Output of a DFT surrogate for materials that may not exist (not simulated directly)

crystal; space group; case; method; half the trace of the surface stress tensor (tensile positive) [N/m]
PtSi2; P4/mmm; (101) surface; ML-DFT (r2SCAN); 0.59
BaSn2GeSe4; I-42m; (101) surface; ML-r²SCAN+rVV10; 0.29
TiSn; P63/mmc; (10-12) slab; ML-DFT (r2SCAN); 1.21
DyYF6; P321; (11-20) slab; ML-DFT (r2SCAN); 1.10
TiSi2N4; C2/m; (4 0 -1) slab; ML-DFT (r2SCAN); -0.37
SrAg4; I4/mmm; (112) surface; ML-DFT (r2SCAN); 0.56
Mg5SrO6; C2/m; (1 0 -1) slab; ML-DFT (r2SCAN); 2.77
BaZr2Ge2; I4/mmm; (0 0 1) slab; ML-DFT (r2SCAN); 0.79
Rb2PdSe2; Immm; (0 0 1) slab; ML-r²SCAN+rVV10; 0.27
Nd2BeBO2; Immm; (010) surface; ML-DFT (r2SCAN); 1.62
Cs2PdI3Br; Amm2; (1 3 1) slab; ML-r²SCAN+rVV10; 0.06
Ca6Os2ON6; Cmm2; (0 2 1) slab; ML-DFT (r2SCAN); 0.50
Ba2NbS4; P21/m; (1 0 -1) slab; ML-r²SCAN+rVV10; 0.19
Na8CoPd2; C2/m; (010) surface; ML-DFT (r2SCAN); 0.38
TiMnCu2Ir2Au2; R3m; (10-11) slab; ML-DFT (r2SCAN); 1.39
Ba4In2O7; Cmcm; (0 2 1) slab; ML-r²SCAN+rVV10; 0.84
YCuSn; Pnma; (1 0 1) slab; ML-DFT (r2SCAN); 0.46
Rb2MnCl4; I4/mmm; (1 1 0) slab; ML-r²SCAN+U+rVV10; 0.12
CuAu; P4/mmm; (1 0 1) slab; ML-DFT (r2SCAN); 2.41
LaB2; Pnma; (0 0 1) slab; ML-DFT (r2SCAN); 1.70
CaNa2SnS4; I222; (010) surface; ML-DFT (r2SCAN); 0.25
Ca3Dy3BiTe8; R-3m; (0001) slab; ML-DFT (r2SCAN); -0.04
BaSc2MnS5; P4/mmm; (101) surface; ML-DFT (r2SCAN); 0.50
Sr3Al2P4; Pnma; (0 1 1) slab; ML-r²SCAN+rVV10; 0.43